Machine-learning estimates, not calculations

ZnTe (F-43m), substitutional aluminum impurity at the zinc site neighboring a substitutional cadmium impurity at the zinc site (AlZn–CdZn)
functional: ML-estimated HSE
binding energy of the complex for Al(Zn)^{•} + Cd(Zn)^{×} -> (Al(Zn)–Cd(Zn))^{•} (positive if bound): 0.09 eV

antiferrodistortive SrTiO3, substitutional lutetium impurity at the strontium site neighboring a nitrogen interstitial defect (Lu(Sr)–N(i))
functional: ML-predicted HSE
remark: shallow levels aren't counted
transition level ε(+/0) measured from the VBM: 2.12 eV

diamond cubic Si (Fd-3m), interstitial Cu next to interstitial H
functional: surrogate HSE
binding energy of the complex for Cu(i)^{•} + H(i)′ -> (Cu(i)–H(i))^{×} (positive if bound): 1.29 eV

2H-WS2, substitutional beryllium impurity at the tungsten site neighboring a substitutional cadmium impurity at the tungsten site (BeW–CdW)
functional: ML-HSE
binding energy of the complex for Be(W)^{×} + Cd(W)^{×} -> (Be(W)–Cd(W))^{×} (positive if bound): 1.21 eV

m-HfO2, substitutional arsenic impurity at the hafnium site neighboring a substitutional lithium impurity at the hafnium site (AsHf–LiHf)
functional: ML-HSE
binding energy of the complex for As(Hf)′′′ + Li(Hf)′′′ -> (As(Hf)–Li(Hf))′′′′′′ (positive if bound): -1.35 eV

zincite (ZnO), substitutional carbon impurity at the oxygen site neighboring a copper interstitial defect (C(O)–Cu(i))
functional: surrogate HSE
remark: shallow levels aren't counted
transition level ε(+/0) measured from the VBM: 1.59 eV

hexagonal La2O3, substitutional calcium impurity at the lanthanum site neighboring a substitutional silicon impurity at the lanthanum site (CaLa–SiLa)
functional: surrogate HSE
remark: shallow levels aren't counted
transition level ε(2+/+) measured from the VBM: 0.64 eV

4H-SiC (P63mc), As on C's site next to As on Si's site
functional: ML-estimated HSE
binding energy of the complex for neutral defects (positive if bound): 0.47 eV

HfZrO4 (Pc), Fe migration by the interstitial mechanism, ordered ferroelectric, charge +3
functional: estimated r²SCAN
migration barrier: 2.53 eV

wurtzite GaN, substitutional oxygen impurity at the nitrogen site neighboring a substitutional phosphorus impurity at the gallium site (ON–PGa)
functional: surrogate HSE
binding energy of the complex for O(N)^{•} + P(Ga)^{••} -> (O(N)–P(Ga))^{•••} (positive if bound): -1.45 eV

Ge-I, substitutional tellurium impurity neighboring a lithium interstitial defect (Te(Ge)–Li(i))
functional: ML-HSE
binding energy of the complex for Fermi level at the conduction band minimum (positive if bound): 0.06 eV

β-Ga2O3 (C2/m), Mo on Ga's site next to interstitial Na
functional: ML-estimated HSE
remark: shallow levels aren't counted
transition level ε(3+/2+) measured from the VBM: 1.7 eV